Machine-learning estimates, not calculations

{"formula": "α-quartz SiO2", "case": "interstitial Si with O at an interstitial site as its nearest neighbour", "xc": "ML-predicted HSE06", "pair binding energy (O_i(-1) + Si_i(+1) → O_i–Si_i(0)) [eV]": 5.02}
{"formula": "monoclinic HfO2", "case": "Br substituting for O next to Lu occupying one Hf site", "xc": "ML-predicted HSE06", "binding energy of the -1 complex [eV]": 0.39}
{"formula": "bulk 2H-WSe2", "case": "C_i-Ni_i complex", "xc": "ML-predicted HSE06", "E_B (neutral) [eV]": 0.75}
{"formula": "argutite (GeO2)", "case": "W_Ge substitution next to a W atom occupying a Ge site", "xc": "ML-estimated HSE06", "pair binding energy at total charge +1 [eV]": 0.78}
{"formula": "anatase TiO2", "case": "interstitial Na immediately neighbouring the La-on-Ti substitution", "xc": "ML-predicted HSE06", "binding energy associated with La_Ti(0) + Na_i(+1) → La_Ti–Na_i(+1) [eV]": 0.05}
{"formula": "diamond", "case": "Ti_C-Li_i pair", "xc": "ML-estimated HSE06", "binding energy for all-neutral constituents [eV]": 2.21}
{"formula": "4H-SiC", "case": "Sb_Si-N_i pair", "xc": "estimated HSE06", "binding energy (positive if they attract) (Sb_Si(+1) + N_i(+1) → Sb_Si–N_i(+2)) [eV]": -0.75}
{"formula": "wurtzite AlN", "sg": "P63mc", "case": "Nb_Al-O_N complex", "xc": "surrogate HSE06", "binding energy for E_F pinned at mid-gap [eV]": -0.76}
{"formula": "silicon", "case": "Se_Si substitution paired with a Be interstitial", "xc": "ML-predicted HSE06", "pair binding energy (Se_Si(+2) + Be_i(0) → Se_Si–Be_i(+2)) [eV]": 0.82}
{"formula": "zinc-blende GaAs", "case": "Ba substituting for Ga in the first coordination shell of a single Se atom replacing As", "xc": "ML-HSE06", "binding energy (positive if they attract) (Ba_Ga(0) + Se_As(+1) → Ba_Ga–Se_As(+1)) [eV]": 0.46}
{"formula": "monoclinic ZrO2", "sg": "P21/c", "case": "B on Zr's site next to Ga on Zr's site", "xc": "surrogate HSE06", "binding energy (positive if they attract) (B_Zr(-3) + Ga_Zr(-1) → B_Zr–Ga_Zr(-4)) [eV]": 0.13}
{"formula": "crystalline InGaZnO4, with Ga and Zn ordered in rows", "case": "1NN complex of one La atom in place of a host Zn atom with Ti on the Zn sublattice", "xc": "ML-predicted HSE06", "stabilization energy of the pair in La_Zn(+1) + Ti_Zn(+2) → La_Zn–Ti_Zn(+3) [eV]": -0.43}
{"formula": "β-Ga2O3", "sg": "C2/m", "case": "Zn_Ga-Fe_i complex", "xc": "ML-estimated HSE06", "binding energy (positive if they attract) (Zn_Ga(-1) + Fe_i(+1) → Zn_Ga–Fe_i(0)) [eV]": 0.66}
{"formula": "In0.5Ga0.5As, with In and Ga in alternate (001) planes (the real alloy is mostly random)", "case": "complex of the Sc_Ga substitutional defect and C on the As sublattice at nearest-neighbour separation", "xc": "ML-predicted HSE06", "pair binding energy at total charge -1 [eV]": 0.19}
{"formula": "cubic In2O3", "case": "P on O's site next to interstitial Cr", "xc": "estimated HSE06", "binding energy of the pair in charge state +1 [eV]": 1.48}
{"formula": "Hf0.5Zr0.5O2 in hafnia's polar orthorhombic form, with Hf and Zr in alternate (001) planes", "case": "Sc at a site normally held by Hf and the Zn-on-Hf substitution side by side", "xc": "ML-HSE06", "binding energy of the pair in charge state -1 [eV]": 0.54}